These calculated values have been blurred a little, so none is exact

monoclinic HfO2, V_O vacancy beside an Y_Hf substitution by approximate HSE06 => neutral binding energy 3.8 eV